{"formula": "BaPdTeO6", "sg": "P312, #149", "case": "Sb_Te", "xc": "ML-r2SCAN with HSE06 band edges", "remark": "further charges may be stable", "acceptor ionization energy (0/-) [eV]": 1.14}
{"formula": "amorphous Co-Ni-Cu-Ta (18 at.% Ni, 17 at.% Cu and 9 at.% Ta, balance Co)", "xc": "ML-r²SCAN", "remark": "a learned potential made the glass", "density ρ [g/cc]": 10.12}
{"formula": "Cu16TcB15S32", "sg": "P-4, #81", "case": "S_i, at the allowed chemical potentials that minimize its formation energy", "xc": "ML-r2SCAN+rVV10 with HSE06 band edges", "remark": "further charges may be stable", "defect formation energy at mid-gap [eV]": 3.30}
{"formula": "Tc2Ge", "sg": "I4/mmm, #139", "xc": "ML-r²SCAN", "compression modulus [GPa]": 258}
{"formula": "GaAs0.6875Sb0.3125/In0.125Al0.875As on GaAs(001)", "xc": "ML-HSE06 + SOC", "remark": "this method failed a lab check", "VBM of GaAs0.6875Sb0.3125 relative to In0.125Al0.875As [eV]": 0.93}
{"formula": "YLaCu2Zn2P4", "sg": "P3m1, #156", "xc": "ML-r²SCAN", "compression modulus [GPa]": 92}
{"formula": "amorphous Hf-Al-O (cation ratio Hf:Al = 77:23)", "xc": "ML-r2SCAN+rVV10", "remark": "a learned potential made the glass", "formation energy per atom [eV per atom]": -3.63}
{"formula": "cubic ZnS (100)/Ba3SiO5 (001) heterointerface, fit 2", "xc": "ML-r2SCAN+rVV10 with HSE06 band edges", "VBM of ZnS relative to Ba3SiO5 [eV]": -0.38}
{"formula": "Rb2Al2AgAsO7", "sg": "C2, #5", "xc": "ML-r²SCAN", "average electron effective mass [m_0]": 0.52}
{"formula": "interface between MoNi4 and InAlP2 (001)", "xc": "ML-r2SCAN with HSE06 band edges", "remark": "this method failed a lab check", "electron injection barrier [eV]": 1.13}
{"formula": "SrO4", "sg": "Pnma", "xc": "ML-r²SCAN", "compression modulus [GPa]": 43.4}
{"formula": "amorphous Si26.5Ca11.4Y4.2O32.4N25.5", "xc": "ML-r2SCAN with HSE06's shift", "remark": "a learned potential made the glass; this method failed a lab check", "predicted Tauc optical gap [eV]": 4.86}